Crystal	Space group	System	Functional	Remark	Result
Ba6AsP2S	Immm, no. 71	-	ML-r²SCAN+rVV10	-	G 12.3 GPa
(100)-oriented Ba3SrGd2Nb2O12 surface	P2/m, no. 10	-	ML-r2SCAN	-	ionisation energy 4.85 eV
cubic SrPd2(100) grown on cubic NaBr(100)	-	-	ML-r²SCAN+rVV10	this method failed a lab check	ideal work of separation (W_sep) 0.60 J/m2
SrPd4As2	P42/mnm, no. 136	-	ML-r2SCAN	-	estimated electronic band gap 0.00 eV
(01-15)-oriented Sr3(AsO4)2 surface	R-3m, no. 166	from the bulk band edges	ML-r2SCAN	-	ionisation energy 7.18 eV
InHfSe3	R-3	temperature: 300	ML-r²SCAN+rVV10	-	κL (avg., isotopically pure, 300 K, r2SCAN-BTE) 1.36 W m-1 K-1
amorphous Si78Fe22 oxynitride with 18% N	-	-	ML-r²SCAN+rVV10	a learned potential made the glass	Young's modulus of elasticity 91 GPa
Ru	P63/mmc, no. 194	dilute Nb solute	ML-r2SCAN	-	enthalpy of solution from the pure element -0.55 eV
Ag(111) on RuO2(100) (rutile structure)	-	-	ML-r²SCAN+rVV10	this method failed a lab check	separation work 1.25 J/m2
bilayer FeAsSe4	-	-	ML-r²SCAN+rVV10	this method failed a lab check	work of adhesion (Wad) 0.285 J/m2
Pa-3 ZnSe2(100) on Fddd BaAu2P4(001)	-	-	ML-r²SCAN+rVV10	this method failed a lab check	ideal work of separation (W_sep) 0.79 J/m2
wurtz-stannite Cu2ZnSiS4(010) grown on orthorhombic KAuO2(001)	-	-	ML-r²SCAN+rVV10	this method failed a lab check	ideal work of separation (W_sep) 0.22 J/m2
interface of Al0.8125Ga0.1875As with In0.125Ga0.875As0.8125Sb0.1875, coherently strained to (001)-oriented AlP	-	-	ML-HSE06 with spin–orbit coupling	this method failed a lab check	conduction band offset Ec(In0.125Ga0.875As0.8125Sb0.1875) − Ec(Al0.8125Ga0.1875As) 0.06 eV
amorphous (HfO2)0.61(ZnO)0.39	-	-	ML-r²SCAN+rVV10	a learned potential made the glass	Young's modulus of elasticity 128 GPa
Rh	-	dilute V solute	ML-r2SCAN	-	enthalpy of solution from the pure element -1.73 eV
MoPb on amorphous HfSiO4 with 4.5 O/nm² between them	-	-	ML-r2SCAN	a learned potential made the glass	rigid work of separation 1.15 J/m2